## melt-quenched amorphous Fe-Cr-B (30 at.% Cr and 13 at.% B, balance Fe)
ML-r²SCAN results
remark: a learned potential made the glass
ΔE_form: 0.21 eV per atom

## amorphous Ba62Al38 oxynitride with 23% N
ML-r2SCAN+rVV10 results
remark: a learned potential made the glass
ΔE_form: -2.58 eV per atom

## glassy aluminum hafnium titanium oxide (Al0.42Hf0.35Ti0.23O1.79)
ML-r2SCAN+rVV10 results
remark: a learned potential made the glass
ΔE_form: -3.43 eV per atom

## glassy Hf20.5Ba9.3Si6.2Zr2.7O47.8N13.5
ML-r2SCAN+rVV10 results
remark: a learned potential made the glass
ΔE_form: -3.05 eV per atom

## amorphous B77H14C6P3 at 2.218 g/cm³
ML-r2SCAN+rVV10 results
remark: a learned potential made the glass
ΔE_form: 0.19 eV per atom

## melt-quenched amorphous Ni-Si (26 at.% Si, balance Ni)
ML-r²SCAN results
remark: a learned potential made the glass
ΔE_form: -0.33 eV per atom

## glassy Zr-H (5 at.% H, balance Zr, mass density 3.365 g cm⁻³)
ML-r2SCAN+rVV10 results
remark: a learned potential made the glass
ΔE_form: 0.28 eV per atom

## glassy Hf21.9Zr7.3Al5.6O61.9N3.3
ML-r2SCAN+rVV10 results
remark: a learned potential made the glass
ΔE_form: -3.53 eV per atom

## melt-quenched amorphous Fe-B-P (20 at.% B and 16 at.% P, balance Fe)
ML-r²SCAN results
remark: a learned potential made the glass
ΔE_form: -0.08 eV per atom

## melt-quenched amorphous Fe-P-Nb (19 at.% P and 9 at.% Nb, balance Fe)
ML-r²SCAN results
remark: a learned potential made the glass
ΔE_form: -0.14 eV per atom

## melt-quenched amorphous Fe-Ga-Co-Ta (26 at.% Ga, 19 at.% Co and 7 at.% Ta, balance Fe)
ML-r²SCAN results
remark: a learned potential made the glass
ΔE_form: 0.01 eV per atom

## glassy aluminum silicon hafnium oxide (Al0.53Si0.31Hf0.16O1.735)
ML-r2SCAN+rVV10 results
remark: a learned potential made the glass
ΔE_form: -3.20 eV per atom